Properties predicted by machine learning

With ML-DFT-r2SCAN, we obtain for Rb2Sr2TeO6 (C2/m, No. 12) an electron effective mass of 0.51 m_e.

Calculations on La3AlCrSe7 (P1, No. 1) with ML-r²SCAN+rVV10 yield an electron effective mass of 5.6 m_e.

With ML-DFT-r2SCAN, we obtain for RbBiCr2O8 (C2/m) an electron effective mass of 1.96 m_e.

With ML-DFT-r2SCAN, we obtain for TlAg2AsS4 (P3m1, No. 156) an electron effective mass of 0.51 m_e.

Calculations on La8LuSc5Al2O24 (P-1, No. 2) with ML-DFT-r2SCAN yield an electron effective mass of 2.41 m_e.

With ML-r²SCAN+U, we obtain for SbV5O12 (R-3, No. 148) an electron effective mass of 5.6 m_e.

With ML-r²SCAN+U, we obtain for Na2SrFe5BiO11 (I-4, No. 82) an electron effective mass of 9.0 m_e.

With ML-DFT-r2SCAN, we obtain for inverse spinel magnesium indium sulfide (Imma, No. 74) an electron effective mass of 0.178 m_e.

With ML-DFT-r2SCAN, we obtain for Fr3ZnH5 (P21, No. 4) an electron effective mass of 0.68 m_e.

With ML-DFT-r2SCAN, we obtain for La3Sc2AlBi4O15 (P-1, No. 2) an electron effective mass of 0.74 m_e.

With ML-r²SCAN+rVV10, we obtain for SbB2O3F3 (C2, No. 5) an electron effective mass of 1.39 m_e.

Calculations on Na4Cu2BiP (Amm2) with ML-DFT-r2SCAN yield an electron effective mass of 0.267 m_e.

Calculations on AcCdPO (Immm, No. 71) with ML-DFT-r2SCAN yield an electron effective mass of 0.271 m_e.

With ML-DFT-r2SCAN, we obtain for Hf3Zr6TiGe2O24 (P42/m, No. 84) an electron effective mass of 4.0 m_e.

With ML-DFT-r2SCAN, we obtain for Rb2Se2O7 (P1) an electron effective mass of 0.79 m_e.

With ML-r²SCAN+rVV10, we obtain for AgGaCl5 (C2/c, No. 15) an electron effective mass of 6.3 m_e.